Within ML-DFT (r2SCAN), TiRu2 in Cmmm is found to have a unscreened plasma energy of free electrons of 5.38 eV.
Within ML-DFT (r2SCAN), Ca3Mg3Cu3Sn5 in Immm is found to have a resistivity times mean free path of 26.1 ×10⁻¹⁶ Ω m².
Within ML-DFT (r2SCAN), KSb(VO4)2 in R-3 is found to have a vibrational free energy (600 K) of -54 meV/atom.
Within ML-DFT (r2SCAN), RhGaAl in F-43m is found to have a states at Fermi level with spin-orbit coupling of 0.435 per eV per atom.
MgAg4Y3 in I4/mmm was studied in ML-DFT (r2SCAN), where its predicted band gap with spin-orbit coupling equals 0.00 eV.
P-6m2 NbN(10-10) on P-6m2 WN(0001) was studied in ML-r²SCAN+rVV10, where its contact potential equals 0.27 eV.
Ba2Nb14Co3 in R-3m was studied in ML-DFT (r2SCAN), where its lead of parallel spins over the best other order equals -7 meV per magnetic atom.
Pnma YAlO3(110) on P-3m1 La2O2Se(0001) was studied in ML-r²SCAN+rVV10, where its interface dipole equals 0.55 eV.